A fitted model's guesses for possibly hypothetical materials

Q: What does ML-HSE06 hybrid DFT give for InWN$_3$ (I$\bar{4}$2d, no. 122)?
A: The predicted band gap is 2.46 eV.

Task: estimate the ML-HSE06 hybrid DFT result for Al$_2$GeP$_8$Se$_9$ (P1, no. 1).
Answer: predicted band gap 2.18 eV

Q: What does ML-HSE06 hybrid DFT give for NaMgTeH$_4$Rh (P1, no. 1)?
A: The predicted band gap is 2.14 eV.

Task: estimate the ML-HSE06 hybrid DFT result for Hf$_2$Ga$_6$GeRu$_5$Pt$_2$ (Cm, no. 8).
Answer: predicted band gap 0.00 eV

Task: estimate the ML-GW (G0W0 from r2SCAN) result for SrBiS$_2$F (P4/nmm, no. 129).
Answer: predicted band gap 1.30 eV

Task: estimate the ML-HSE06 hybrid DFT result for Cs$_2$NdScSi$_2$Sb$_2$Te$_9$ (P2$_1$/c, no. 14) (remark: 4f levels left out).
Answer: predicted band gap 1.61 eV

Task: estimate the ML-HSE06 hybrid DFT result for CaAsP$_2$ (C2/m, no. 12).
Answer: predicted band gap 0.09 eV

Task: estimate the ML model of an optimally tuned hybrid with spin-orbit coupling result for Sr3CaLu4Ag4Se12 (C2/m).
Answer: predicted band gap 2.42 eV